Estimates, from a fitted model

# ML-estimated lattice constant a [angstroms]; ML-estimated bulk modulus [GPa]; ML-estimated Young's modulus [gigapascals]; ML-estimated θ_D [K]
Sr3NiRuO7 (No. 139), 7.96 130 148 385
Sn3Zn8Ge (No. 225), 7.41 61 70 251
CaSeP (No. 194), 5.532 45 71 294
K2SnH6O12 (No. 147), 7.89 25 33.1 308
Mn5Si0.96P0.04B2 (No. 140), 5.595 170 279 600
Im-3m CrSi4, 5.605 140 303 734
Cu3AuSe2 (No. 214), 9.37 77 52 185
Al2NiS4 (No. 164), 4.063 47 73 336
Lu4CdRh (No. 216), 13.65 76 85 193
AlTi2Ni (No. 194), 4.943 130 154 447
MnSnTe (No. 216), 6.61 40 52 196
Nb3Dy2Fe9P7 (No. 174), 9.03 180 257 464
DyCuSn2 (No. 129), 4.409 77 90 248
Ce0.6La0.4CrGe3 (No. 194), 6.80 90 130 264
AgZn13 (No. 226), 9.81 80 105 308
Al0.35Zr2Sb0.65C (No. 194), 3.421 140 217 440
Cs2MgBr4 (No. 123), 5.514 15 17.3 134
R-3c La0.23Pb0.77MnO3, 6.152 140 173 392
R-3 Na3Ag3W2Se6F6, 8.00 30 30.0 170
P4/nmm SmPbAsO, 4.227 68 76 202
Cs2KNdCl6 (No. 225), 11.18 18 22.4 165
Na0.0072Li0.1128CoO2 (No. 166), 4.636 100 112 437
Mn0.52Fe0.48NiGe (No. 194), 4.012 140 157 353
CuFe0.11Ge1.89S4 (No. 227), 10.42 77 80 324